| compound | functional | remark | refractive index at 633 nm |
|---|---|---|---|
| non-crystalline Zn$_{0.56}$La$_{0.44}$O$_{0.524}$N$_{0.464}$ | ML-r²SCAN with HSE06's shift | a learned potential made the glass; this method failed a lab check | 2.38 |
| amorphous Zn40Sn35In25 oxide | ML-r²SCAN with HSE06's shift | a learned potential made the glass; this method failed a lab check | 2.10 |
| non-crystalline 32.5Ta$_{2}$O$_{5}$·53SiO$_{2}$·14.6ZrO$_{2}$ | ML-r²SCAN with HSE06's shift | a learned potential made the glass; this method failed a lab check | 1.84 |
| non-crystalline 72ZnO·22SiO$_{2}$·6TeO$_{2}$ | ML-r²SCAN with HSE06's shift | a learned potential made the glass; this method failed a lab check | 1.85 |